Estimates, from a fitted model

For each compound: ML-estimated hardness [GPa]; ML-estimated point of fusion [K]; ML-estimated tensile modulus [GPa]
Ru2FeO2 | 6.3, 1497, 150
Ho3CuSnS7 | 4.48, 1499, 80
Er2NiRuIn2 | 5.1, 1371, 120
ZrSiS4 (I41/amd) | 4.68, 1586, 90
Co2Ga3Se3 (R-3) | 3.93, 1232, 100
NdB2Os2 | 11.2, 2282, 190
Ta1.3Mn1.7 | 10.4, 1960, 250
BaB2 (barium diboride) | 9.7, 1852, 110
Sr6Ru2ON6 | 5.8, 1526, 100
Mn2.33Ni0.67In | 4.40, 1259, 130
Co0.96Fe0.015Ni0.029Sb0.96Sc0.04S0.996 | 8.7, 1310, 160
NiPbS2O8 (P43212) | 3.52, 1140, 90
Ti0.3V0.7C | 35.1, 2907, 480
RbInO2 | 3.71, 1717, 130
MnPt2Se3 | 2.18, 1271, 67
FeCoRh | 2.20, 1586, 180
SrZn2Bi2 | 1.51, 1056, 42
Ga2SiRh5 | 6.7, 1659, 210
TbTiSb | 4.19, 2053, 100
RuSi0.6Sn1.4 | 5.6, 1415, 170
Cu2CdGe0.88Sn0.12Se4 | 2.41, 1049, 62
Ba2CeSi2 | 2.82, 1418, 51
Nb0.9Ta0.1N2 (P6/mmm) | 19.4, 2015, 400
AgPF6 | 1.27, 418, 17